ML estimates.

hexagonal In$_{3}$Y (P6$_{3}$/mmc, hexagonal) by ML-r2SCAN meta-GGA -> solar absorptance α$_{s}$ (opaque) 29 %
trigonal Sn$_{2}$Ti$_{4}$CO (P$\bar{3}$m1, trigonal) by ML-r2SCAN meta-GGA -> negative of the ratio of the real to the imaginary part of the permittivity at 633 nm 0.1
monoclinic Cr$_{3}$Fe$_{2}$MgO$_{8}$ (Cm, monoclinic) by ML-r2SCAN+U -> vibrational Helmholtz free energy at 1000 K -171 meV atom⁻¹
rhombohedral PbCsAs (R3m, rhombohedral) by ML-r2SCAN shifted to the HSE06 gap+SOC -> direct optical absorption onset E$_{onset}$ at 10 μm⁻¹ 1.4 eV
Tl4ZnTc2F14 (P2/c) by ML-r2SCAN meta-GGA -> bandgap pressure coefficient α$_{P}$ -32 meV/GPa
hexagonal IrMg$_{6}$Si$_{2}$ (P$\bar{6}$2m, hexagonal) by ML-r2SCAN meta-GGA -> lightness in the CIE L*a*b* color space 81
BaSn3Mn2O8(OH)2 (R-3m) by ML-r2SCAN+U shifted to the HSE06 gap -> direct optical absorption onset E$_{onset}$ at 1 μm⁻¹ 3.2 eV
trigonal Mo$_{2}$VSe$_{2}$S$_{4}$ (P3m1, trigonal) by ML-HSE06 hybrid DFT -> estimated E$_{g}$ (direct) 1.0 eV
SnGeIr2Pd2Au5 (Aea2) by ML-r2SCAN meta-GGA -> transverse contraction ratio 0.41
triclinic In$_{4}$TlRb$_{8}$K$_{3}$Cl$_{24}$ (P1, triclinic) by ML-r2SCAN and r2SCAN+rVV10 -> sub-gap reflectivity R 0.056
orthorhombic ZnCoY$_{3}$ (Cmcm, orthorhombic) by ML-r2SCAN meta-GGA -> volume dependence of the magnetic moment, ∂ln m/∂ln V 1.1
monoclinic AgPt$_{4}$Ta (C2/m, monoclinic) by ML-r2SCAN meta-GGA -> imaginary permittivity ε″ at 633 nm 27